Rough figures, taken from calculations and perturbed at random

We ran approximate HSE06 on a nearest-neighbor pair of a Sn_C substitution and Mg substituting for C in diamond (C) and found that its depth of the +2/+1 level below the CBM is 5.22 eV.
We ran approximate HSE06 on the Sc-on-Hf substitution paired with a single W atom replacing Hf at nearest-neighbour distance in Hf0.5Zr0.5O2 in hafnia's polar orthorhombic form, with Hf and Zr in alternate (001) planes and found that its energy of the +2/+1 transition below the conduction band bottom is 5.71 eV.
We ran approximate HSE06 on Ca on Zr's site next to Ga on Zr's site in monoclinic ZrO2 (remark: the host may rearrange around Ca_Zr–Ga_Zr(+1); a lower state of Ca_Zr–Ga_Zr(+1) may be missing; the host may rearrange around Ca_Zr–Ga_Zr(0)) and found that its distance of the +1/0 level below the conduction band is 4.26 eV.
We ran approximate HSE06 on Cl on the O site paired with Y at an Al site in corundum (Al2O3) (remark: the host may rearrange around Cl_O–Y_Al(-1)) and found that its energy of the +1/-1 transition below the conduction band bottom is 0.06 eV.